# Estimates from a network trained on simulations for real and hypothetical materials

According to ML-r2SCAN, Rb₅LaSc₄Te₁₀ in R3̄ has a r2SCAN electronic dielectric constant of 6.5.
At the ML-r2SCAN+rVV10 with HSE06 band edges level, the rhombohedral YOF(0001)/hexagonal In₂Se₃(101̄0) interface shows a valence-band edge of YOF above that of In₂Se₃ of -1.8 eV.
According to ML-r2SCAN, the V_Nd⁰ defect in Nd₅Zr₂Cu₂ in P2₁/m (in the neodymium-rich limit) has an energy of formation of 1.7 eV.
At the ML-r2SCAN level, the largely disordered PbW/a-ZrO₂ interface, interfacial oxygen 7 nm⁻² (remark: a learned potential made the glass) shows a work of separation with slabs frozen at the interface geometry of 2.2 J m-2.
At the ML-r2SCAN level, LaSb(PO₄)₂(SO₄) in Cc shows a G of 33 GPa.
According to ML-r2SCAN, TiBe₄V₂S₄ in P2/m has a predicted band gap Eg of 0.0 eV.
According to ML-HSE06, GaO(OH) in R3m has a predicted band gap Eg of 5.5 eV.
At the ML-r2SCAN level, a neutral As vacancy in CuGeSiAsTe in P21/c (As-rich) shows an energy of formation of 2.1 eV.
According to ML-r2SCAN, GdTaO₄ in C2/c has an incompressibility of 157 GPa.
According to ML-r2SCAN+U, manganochromite (MnCr₂O₄) (remark: without LO-TO splitting) has a highest-frequency Γ mode without LO–TO splitting of 675 cm⁻¹.
At the ML-r2SCAN with HSE06 band edges level, the V_O defect in Eu₂B₂O₅ in P2₁/c (remark: further charges may be stable) shows a (+1/0) charge transition level above the VBM of 1.0 eV.
At the ML-r2SCAN level, HfTi9Au6C8 in C2/m shows a G of 81 GPa.